# Properties predicted by machine learning for known or invented materials (not calculations)

When BaZr3O4F6 (space group Fm-3m) is calculated with ML-r2SCAN, the electron effective mass is 3.9 electron masses.
We ran an ML model of the study of a defect (r2SCAN+rVV10, against HSE06's band edges) on N_As in AlAs3Sr3 (space group Cmce) (remark: further charges may be stable) and found that its defect's formation energy in mid-gap, under the growth that favours it is 1.34 eV.
When Vac_S in Ag2La2O2STe (space group P4mm) is calculated with ML-HSE06 (remark: further charges may be stable), the transition level above valence band (+1/0) is 0.33 eV.
We ran ML-HSE06 on the (21-1) surface of HfPN3 (space group C2/c) (from the bulk band edges) and found that its ionization energy is 7.06 eV.
When tetragonal NbP (001) on orthorhombic LaAsTe (101) is calculated with ML-r2SCAN+rVV10 (remark: this method failed a lab check), the work of separation is 2.20 J/m².
When the interface of SrSnO3 with SrHfO3 grown on BaSnO3(001) is calculated with an ML model of a dielectric-dependent hybrid + SOC (remark: this method failed a lab check), the hole barrier from the first layer into the second is -0.08 eV.
When Ba migration by the vacancy mechanism in Li2BaTe2 (space group Pnma) (charge: 2, path: the easiest) is calculated with ML-r2SCAN on a learned potential's paths, the migration barrier is 1.15 eV.
When the interface of CdS1−xTex (x = 0.375) with InxAl1−xP (x = 0.625) grown on ZnTe(001) is calculated with ML-HSE06 + SOC (remark: this method failed a lab check), the hole barrier from the first layer into the second is -0.11 eV.